Surrogate-model predictions

When P-3m1 Ti2O(10-10) on Immm RbO(011) is calculated with ML-r2SCAN+rVV10 (remark: this method failed a lab check: work of separation), the ideal work of separation (W_sep) is 0.54 J m⁻².
We ran ML-r2SCAN+rVV10 on P63/mmc Ti2AlC(0001) on Fm-3m NaCl(110) (remark: this method failed a lab check: work of separation) and found that its ideal work of separation (W_sep) is 0.9 J m⁻².
When a Mo5Si3(100) [I4/mcm]/TiRu(100) [Pm-3m] stack is calculated with ML-r2SCAN+rVV10, the ideal work of separation (W_sep) is 4.65 J m⁻².
When Pm-3m RbCaF3(100) on Pnma BaBr2(100) is calculated with ML-r2SCAN+rVV10, the ideal work of separation (W_sep) is 0.43 J m⁻².
We ran ML-r2SCAN+rVV10 on an AuZn(110) [Pm-3m]/SiC(100) [F-43m] stack (remark: this method failed a lab check: work of separation) and found that its ideal work of separation (W_sep) is 3.63 J m⁻².
When a ZrO2(100) [P4_2/nmc]/LiC(011) [Immm] stack is calculated with ML-r2SCAN+rVV10, the ideal work of separation (W_sep) is 1.52 J m⁻².
When a HfRu(111) [Pm-3m]/B6O(10-11) [R-3m] stack is calculated with ML-r2SCAN+rVV10 (remark: this method failed a lab check: work of separation), the ideal work of separation (W_sep) is 3.83 J m⁻².
When a V5Si3(100) [I4/mcm]/YSi(111) [Cmcm] stack is calculated with ML-r2SCAN+rVV10, the ideal work of separation (W_sep) is 3.09 J m⁻².
When a Na(100) [Im-3m]/CdS(100) [F-43m] stack is calculated with ML-r2SCAN+rVV10 (remark: this method failed a lab check: work of separation), the ideal work of separation (W_sep) is 1.64 J m⁻².
We ran ML-r2SCAN+rVV10 on a ScRh3(110) [Pm-3m]/HoRh(110) [Pm-3m] stack and found that its ideal work of separation (W_sep) is 3.81 J m⁻².
We ran ML-r2SCAN+rVV10 on V(110) bonded to Mo-terminated Mo2B(001) (remark: this method has passed no lab check, and failed one on pairs that react) and found that its separation work is 5.65 J m⁻².
We ran ML-r2SCAN+rVV10 on NiAl(110) bonded to MgF2(101) (remark: this method failed a lab check: a work of adhesion's change between two substrates) and found that its separation work is 0.52 J m⁻².